Note: every value here is a machine-learned estimate of the named method's result; none was calculated or measured. Some random noise has been added.

In ML-r2SCAN, the film-substrate work of separation (including relaxation, with the impurity remaining on the surface where it is more stable) associated with Al(001)/MoSi2(001) (molybdenum disilicide structure) with Zr impurities at 9.8e14 cm⁻² between film and substrate (remark: not checked against measurements) is about 3.4 J/m².
Our ML-r2SCAN+rVV10 estimate of the interfacial work of separation (both surfaces relaxed, impurity retained by the one that binds it more strongly) for an overlayer of Rh(111) on cubic perovskite-type KTaO3(110) with 8.9 Ti atoms per square nanometre at the buried interface (remark: this method failed a lab check: a work of adhesion's change between two substrates) is 2.56 J/m².
At the ML-r2SCAN level, the work of separation (relaxed, with the impurity staying on whichever surface gives the lower energy) for Ag(001) on TaSi2(11-21) (C40 structure) with a sheet density of 8.7e14 Al atoms per cm² between them (remark: not checked against measurements) is about 2.0 J/m2.
System: Cr(110) deposited over N at a dose of 4.9e14 cm^-2 on SiO2(101) (α-cristobalite structure) (remark: not checked against measurements); functional: ML-r2SCAN; relaxed adhesion energy (work per area to split the interface, minimized over which surface keeps the impurity): 0.1 J/m².
We report the ML-r2SCAN+rVV10 interfacial work of separation for the interface between Mo(110) and CrB-type NbB(010) containing 13.2 atoms/nm² of Mn (remark: this method has passed no lab check, and failed one on pairs that react) as 6.1 J/m².
In this work, the relaxed adhesion energy (work per area to split the interface, minimized over which surface keeps the impurity) for Tl(0001) in contact with B-ended aluminium diboride-type TaB2(0001) across an interface containing 0.57 ML of N (remark: this method has passed no lab check, and failed one on pairs that react) at the ML-r2SCAN+rVV10 level is 1.49 J/m².
For the impurity-modified work of separation for a layer of Ir(111) on a substrate of Na2O(111) (antifluorite structure) with a sheet density of 7.7e14 C atoms per cm² sandwiched between them (remark: this method failed a lab check: a work of adhesion's change between two substrates), the ML-r2SCAN+rVV10 value is 0.8 J/m².
With the ML-r2SCAN+rVV10 functional, the relaxed work of separation for Ag(001) on WO2(111) (tugarinovite structure) with H at 3/4 monolayer coverage trapped beneath the film (remark: this method has passed no lab check, and failed one on pairs that react) works out to 1.0 J/m².
We consider the W(110)/Co2Si-type Ni2Si(210) boundary decorated with 8.9 atoms/nm² of Mn (remark: this method has passed no lab check, and failed one on pairs that react), for which the ML-r2SCAN+rVV10 impurity-modified work of separation is 4.7 J/m².
The table lists the ML-r2SCAN relaxed work of adhesion for W(110) in contact with Ta-ended tungsten carbide-type TaN(0001) across an interface containing 7.2e14 Cr atoms per square centimetre (remark: not checked against measurements) as 4.50 J/m².
When the K(110)/TiN(110) (rock salt structure) interface after the addition of N at an areal density of 4.4 nm^-2 (remark: this method has passed no lab check, and failed one on pairs that react) is treated with ML-r2SCAN+rVV10, the relaxed film-substrate work of separation is 2.0 J/m².
Result for the interface between Pt(111) and Ti-ended Ti2AlC(0001) (211 MAX structure) containing C at a coverage of 0.44 ML (remark: not checked against measurements), ML-r2SCAN level, interfacial work of separation: about 3.5 J/m2.
Result for MgO(110) (rock salt structure) covered first with N impurities at 1.1e15 cm⁻² and then with Pt(111) (remark: not checked against measurements), ML-r2SCAN level, relaxed adhesion energy (work per area to split the interface, minimized over which surface keeps the impurity): about 0.2 J/m2.
Next is Ba(110) on β-NaFeO2-type MgSiN2(100) with 4.2 Al atoms per square nanometre trapped beneath the film (remark: not checked against measurements), where ML-r2SCAN puts the relaxed separation work (lower of the values for leaving the impurity on the film or on the substrate) at about 1.1 J/m².
